Estimated by a model fitted to DFT

Q: What does ML-estimated r2SCAN+rVV10 give for rhombohedral RbLuSe2(10-14) grown on zircon-type ZrSiO4(110)?
A: The work of separation is 0.5 J/m².

Task: estimate the ML-estimated r2SCAN+rVV10 result for hexagonal CuS(0001) grown on tetragonal Hf5Te4(110).
Answer: work of separation 1.6 J/m²

Task: estimate the ML-estimated r2SCAN+rVV10 result for cubic ZnS(100) grown on tetragonal LaCuOSe(101).
Answer: work of separation 1 J/m²

Q: What does ML-estimated r2SCAN+rVV10 give for Pmn21 WTe2(001) on Pm-3m CoGa(111)?
A: The work of separation is 1.5 J/m².

Task: estimate the ML-estimated r2SCAN+rVV10 result for I4/mcm Pt3Ge(112) on Fd-3m Si(110) (remark: this method failed a lab check: work of separation).
Answer: work of separation 3.5 J/m²

Task: estimate the ML-estimated r2SCAN+rVV10 result for trigonal HfTe2(0001) grown on trigonal Ag2F(10-10).
Answer: work of separation 0.7 J/m²

Q: What does ML-estimated r2SCAN+rVV10 give for P-6m2 MoC(10-10) on C2/c SrAl4O7(100) (remark: this method failed a lab check: work of separation)?
A: The work of separation is 0.6 J/m².

Q: What does ML-estimated r2SCAN+rVV10 give for tetragonal CuAu(001) grown on orthorhombic SrH2(100) (remark: this method failed a lab check: work of separation)?
A: The work of separation is 1.7 J/m².

Task: estimate the ML-estimated r2SCAN+rVV10 result for cubic Ge(110) grown on Nowotny–Juza LiZnN(110).
Answer: work of separation 1.5 J/m²

Task: estimate the ML-estimated r2SCAN+rVV10 result for bct In(110) grown on orthorhombic ScGe2(010).
Answer: work of separation 1.5 J/m²

Task: estimate the ML-estimated r2SCAN+rVV10 result for orthorhombic BiTi8O7(010) grown on tetragonal MoSi2(101).
Answer: work of separation 2 J/m²

Q: What does ML-estimated r2SCAN+rVV10 give for cubic TaC(100) grown on tetragonal Mo3B2(100)?
A: The work of separation is 4.2 J/m².

Task: estimate the ML-estimated r2SCAN+rVV10 result for Pm-3m YbHg(111) on Fm-3m NiSi2(111).
Answer: work of separation 2 J/m²

Q: What does ML-estimated r2SCAN+rVV10 give for Re(0001) bonded to TiB(210) (remark: this method has passed no lab check, and failed one on pairs that react)?
A: The work of separation is 5.6 J/m².

Task: estimate the ML-estimated r2SCAN+rVV10 result for B2 LiTl(110) grown on hexagonal PdTe(10-10).
Answer: work of separation 1.2 J/m²

Task: estimate the ML-estimated r2SCAN+rVV10 result for Pmmn Cu3Ge(100) on Fm-3m YB12(111).
Answer: work of separation 3.5 J/m²

Task: estimate the ML-estimated r2SCAN+rVV10 result for MgCu2-type YNi2(100) grown on cubic K2SnCl6(100) (remark: this method failed a lab check: work of separation).
Answer: work of separation 2.1 J/m²

Q: What does ML-estimated r2SCAN+rVV10 give for TiAl3-type NbGa3(101) grown on orthorhombic CaCl2(010) (remark: this method failed a lab check: work of separation)?
A: The work of separation is 0.6 J/m².

Q: What does ML-estimated r2SCAN+rVV10 give for Im-3m Nb(100) on Pm-3m CsCl(110) (remark: this method failed a lab check: work of separation)?
A: The work of separation is 0.6 J/m².

Q: What does ML-estimated r2SCAN+rVV10 give for Cmcm TaB(001) on P42/mnm GeO2(100) (remark: this method failed a lab check: work of separation)?
A: The work of separation is 2.7 J/m².

Task: estimate the ML-estimated r2SCAN+rVV10 result for cubic YMg(100) grown on cubic HfRu(111).
Answer: work of separation 4 J/m²

Task: estimate the ML-estimated r2SCAN+rVV10 result for B1 TbTe(100) grown on tetragonal Mo3B2(100).
Answer: work of separation 2.5 J/m²

Task: estimate the ML-estimated r2SCAN+rVV10 result for K(110) bonded to TeO2(101) (remark: this method failed a lab check: a work of adhesion's change between two substrates).
Answer: work of separation 1.1 J/m²

Task: estimate the ML-estimated r2SCAN+rVV10 result for hexagonal MgB2(0001) grown on cubic Co2MnSi(111).
Answer: work of separation 4.9 J/m²

Q: What does ML-estimated r2SCAN+rVV10 give for Pb(111) on MoB2(01−12) (rhombohedral MoB2 structure) (remark: this method has passed no lab check, and failed one on pairs that react)?
A: The work of separation is 2 J/m².

Task: estimate the ML-estimated r2SCAN+rVV10 result for hexagonal Co(0001) grown on NaCl-type InTe(100).
Answer: work of separation 1.8 J/m²

Task: estimate the ML-estimated r2SCAN+rVV10 result for cubic TmAu(100) grown on cubic Mg2Sn(110) (remark: this method failed a lab check: work of separation).
Answer: work of separation 1.9 J/m²

Task: estimate the ML-estimated r2SCAN+rVV10 result for hexagonal MoC(10-10) grown on orthorhombic NbB(010).
Answer: work of separation 5.5 J/m²

Q: What does ML-estimated r2SCAN+rVV10 give for Au(111) bonded to LaInO3(010) (remark: this method failed a lab check: a work of adhesion's change between two substrates)?
A: The work of separation is 1.5 J/m².

Q: What does ML-estimated r2SCAN+rVV10 give for δ-TaNi3(010) grown on hexagonal ScTe(10-10)?
A: The work of separation is 2.3 J/m².

Task: estimate the ML-estimated r2SCAN+rVV10 result for B2 NdZn(110) grown on orthorhombic Rh2O3(100) (remark: this method failed a lab check: work of separation).
Answer: work of separation 3.7 J/m²

Q: What does ML-estimated r2SCAN+rVV10 give for R-3 CaSnO3(10-14) on P-3m1 ZrSe2(0001)?
A: The work of separation is 0.5 J/m².